These calculated values have been blurred a little, so none is exact.

Question: For Sr on La's site next to Sr on La's site in hexagonal La2O3 (P-3m1) (remark: the host may rearrange around Sr_La–Sr_La(0)), what is the binding energy of the complex (positive = bound) for neutral pair from neutral constituents in approximate HSE? Answer: about 1.01 eV.
At the approximate HSE06+SOC level, the valence band offset of Al<sub>0.75</sub>Ga<sub>0.25</sub>As with respect to Al<sub>0.375</sub>Ga<sub>0.625</sub>As for the Al<sub>0.75</sub>Ga<sub>0.25</sub>As/Al<sub>0.375</sub>Ga<sub>0.625</sub>As interface on a (001) AlAs substrate is -0.14 eV.
At the approximate HSE level, the energy barrier for three-dimensional migration for Si hopping between interstitial positions in garnet Y<sub>3</sub>Al<sub>5</sub>O<sub>12</sub> (Ia-3d, #230, charge state +4) is 2.1 eV.
At the approximate r²SCAN level, the segregation energy E<sub>seg</sub> from the In<sub>0.5</sub>Ga<sub>0.5</sub>P interior for Zn in place of Al, Ga or In at the interface of In0.5Al0.5P on In0.5Ga0.5P(001) (1.55×10¹⁴ per cm²) is 0.03 eV.
Estimated (+/2+) double donor level above the valence band for Ga on In's site next to Si on In's site in bixbyite In2O3 (Ia-3) (approximate PBE0): about 1.5 eV.
For reference, the approximate HSE (−/0) acceptor level above the valence band for a pair made of a substitutional As dopant and a substitutional Pt dopant in diamond cubic elemental silicon is 1.20 eV.
Here the binding energy of the complex (positive = bound) for (Ge<sub>Ga</sub>-Mn<sub>Ga</sub>)<sup>2+</sup> from Ge<sub>Ga</sub><sup>+</sup> + Mn<sub>Ga</sub><sup>+</sup> for a pair made of Ge at the Ga position and Mn at the Ga position in wurtzite gallium(III) nitride is given by approximate r²SCAN as -0.15 eV.
With approximate HSE, the (2+/3+) triple donor level below the conduction band for a pair made of C at the Al position and Mg at the Al position in alpha-aluminium oxide (R-3c, #167) is 8.5 eV.
[approximate r²SCAN] The energy barrier for migration along [1 0 0] for Cu hopping between interstitial positions in ordered ferroelectric hafnium zirconate (Pc, #7, charge state +2, unpaired electrons: 1) is about 1.09 eV.
Modelling a pair made of O at the C position and P at the Si position in 4H-carborundum (P6<sub>3</sub>mc, #186) with approximate r²SCAN, one finds that the (2+/3+) triple donor level above the valence band is -0.14 eV.
Using approximate r2SCAN+rVV10, we find that the interface separation energy for F-43m CdTe(100) on P4/mbm RbAlF4(100) is about 0.5 J/m^2.
Density functional theory with approximate HSE puts the binding energy of the complex (positive = bound) for E<sub>F</sub> at the CBM for As on Si's site next to Zn on Si's site in diamond cubic Si (Fd-3m) at 1.1 eV.
Property: binding energy of the complex (positive = bound) for neutral pair from neutral constituents; system: a pair made of Be at the Ga position and Te at the As position in CuAu-I ordered GaInAs<sub>2</sub> (P-4m2, #115, an ordered alloy); approximate HSE value: about 1.23 eV.
As for the interface of Al0.5Ga0.5As on GaAs(001), the conduction band offset of Al<sub>0.5</sub>Ga<sub>0.5</sub>As with respect to GaAs with approximate r²SCAN comes out at about 0.15 eV.
Checked the approximate r²SCAN (0/+) donor level above the valence band for a pair made of a Si vacancy defect and a H interstitial defect in low quartz (silicon dioxide) and got 1.64 eV.
